{"formula": "amorphous S59Mg35Sr6 oxide", "xc": "an ML model of a learned potential", "mass density [g/cm³]": 3.0}
{"formula": "amorphous Si71Ta10La10Sc9 oxide", "xc": "an ML model of a learned potential", "mass density [g/cm³]": 3.2}